Estimates for ideal, clean interfaces

## Fm-3m K2Pt(111) on P21/m ZrSe3(001)
ML-estimated r²SCAN+rVV10 results
work of separation (WoS): 0.4 J m-2

## ZrNi₃ (101̄0)/VH₂ (111)
ML-estimated r²SCAN+rVV10 results
work of separation (WoS): 3.4 J m-2

## ZrMo₂ (100)/SiO₂ (001) [I4̄2d]
ML-estimated r²SCAN+rVV10 results
remark: this method failed a lab check: work of separation
work of separation (WoS): 2.9 J m-2

## Li (100)/K₂Se₃ (010)
ML-estimated r²SCAN+rVV10 results
remark: this method failed a lab check: work of separation
work of separation (WoS): 2.6 J m-2